Surrogate-model predictions

cubic La(100)/orthorhombic FeAl$_6$(001) | ML-r2SCAN+rVV10 | W$_{sep}$ 2.52 J/m²
CsCl-type NdHg(100)/hexagonal Ru(0001) | ML-r2SCAN+rVV10 | W$_{sep}$ 3.54 J/m²